Machine-learning estimates, not calculations

We ran ML-HSE06 on a Co_i interstitial beside Ta on the Zn site in crystalline InGaZnO4, with Ga and Zn ordered in rows (remark: shallow levels aren't counted) and found that its transition level for +5/+4 relative to the VBM is 1.29 eV.

When the 1NN complex of La occupying one Al site with the Mn_Al substitutional defect in α-Al2O3 is calculated with ML-predicted HSE06 (remark: shallow levels aren't counted), the transition level above valence band (0/-1) is 3.75 eV.

When a V_W vacancy beside yttrium substituting for tungsten in bulk 2H-WS2 is calculated with ML-predicted HSE06 (remark: shallow levels aren't counted), the ε(0/-1) referenced to the valence band edge is 0.47 eV.

We ran estimated HSE06 on interstitial N beside a Mg_Ga substitution in β-Ga2O3 (remark: shallow levels aren't counted) and found that its energy of the +1/0 transition above the valence band top is 1.88 eV.